Estimates for ideal, clean interfaces

Task: estimate the ML-r²SCAN+rVV10 result for the Sn-terminated Zr$_2$SnC(0001) (211 MAX type)/Ba(110) interface (remark: this method has passed no lab check, and failed one on pairs that react).
Answer: work of separation W$_{sep}$ 2.1 J m-2

Q: What does ML-r²SCAN+rVV10 give for the Au(100) [Fm-3m]/CdSe(10-10) [P6$_3$mc] interface (remark: this method failed a lab check: work of separation)?
A: The work of separation W$_{sep}$ is 1 J m-2.

Q: What does ML-r²SCAN+rVV10 give for the Ca$_2$SnO$_4$(010) [Pbam]/SnO$_2$(100) [P4$_2$/mnm] interface?
A: The work of separation W$_{sep}$ is 1.1 J m-2.

Task: estimate the ML-r²SCAN+rVV10 result for an orthorhombic Ag2BaSnSe4 (010)/cubic GaSb (111)B stack.
Answer: work of separation W$_{sep}$ 0.7 J m-2